formula  symmetry  case  method  remark  result
Cu8PtB7Ga32Ni32  P-42m  -  ML-HSE06  -  estimated band gap 0.00 eV
GaZrSe  I4/mmm  neutral Zr vacancy, Zr-rich  ML-r2SCAN  -  E_form 3.56 eV
TiAg2BaTe4  I-42m  (001) surface plane  ML-r2SCAN+rVV10  -  surface energy σ 0.36 J/m2
amorphous 56.5La2O3–28.7Lu2O3–14.8ZrO2 (mol%)  -  -  ML-r2SCAN+rVV10  a learned potential made the glass  Young's modulus (Y) 90 GPa
amorphous 71.8SiO2–16.7La2O3–11.5Sc2O3 (mol%)  -  -  ML-r2SCAN  a learned potential made the glass  form. energy -3.29 eV per atom
Co2LiO4  C2/c  -  ML-r2SCAN+rVV10 and HSE06  -  high-frequency dielectric constant ε_∞ 6.53
PtPb4/α-Ga2O3 (0001) interface  -  -  ML-r2SCAN with HSE06 band edges  this method failed a lab check  n-type Schottky barrier height 1.55 eV
In (101)/cubic CuI (111)A contact, coincidence cell 2  -  -  ML-r2SCAN+rVV10 with HSE06 band edges  this method failed a lab check  n-type Schottky barrier height 1.77 eV
TaRh2Ge  I4/mmm  (112) surface plane  an ML model of the study of adsorption in HSE06 (starting from r2SCAN's structures)  -  HSE06 ΔE_ads(Cl) -1.74 eV
ErPtCu4  R3m  (02-21) surface  ML-r2SCAN  -  surface energy σ 1.67 J/m2
GaBe2NaTe4  C2/m  -  ML-HSE06  -  estimated band gap 1.53 eV
Fe61Co30B9 glass  -  -  ML-r2SCAN  a learned potential made the glass; the modulus is about 15% above a fully relaxed glass's  Young's modulus (Y) 158 GPa
TbNO3  Pnma  (010) surface plane  ML-r2SCAN  -  surface energy σ 0.61 J/m2
NaBaSbReO6  P63mc  (10-10) surface  ML-r2SCAN  -  valence band maximum below the vacuum level 3.41 eV
NiMnBaH4  P213  -  ML-r2SCAN  -  static dielectric constant κ 16.2
ThO2  P21/c  -  ML-r2SCAN  -  CBM effective mass 1.90 m_0
amorphous Si48C24H17Co11 (ρ = 2.603 g/cm³)  -  -  ML-r2SCAN+rVV10  a learned potential made the glass  Young's modulus (Y) 191 GPa
AlAgGeS4  I4mm  -  ML-r2SCAN  -  shear modulus μ 17.2 GPa
Mo2TiTa6ScC8  P1  -  ML-r2SCAN  -  room-temperature resistivity 50 μΩ cm
TiGeO4  Cmmm  -  ML-r2SCAN, quasi-harmonic to first order  -  mean linear thermal expansion coefficient at 300 K from r2SCAN 6.3 ×10⁻⁶ K⁻¹
Pd2InO4  I41/a  (110) surface plane  ML-r2SCAN  -  surface energy σ 1.55 J/m2
NaAuF6  I4/mmm  -  ML-HSE06  -  high-frequency dielectric constant ε_∞ 2.29
K2SrNb2O7  I4/mmm  (114) surface  ML-r2SCAN+rVV10  -  valence band maximum below the vacuum level 4.83 eV
Ta  P6/mmm  single vanadium impurity atom  ML-r2SCAN  -  enthalpy of dissolution of the solute from its elemental form 0.16 eV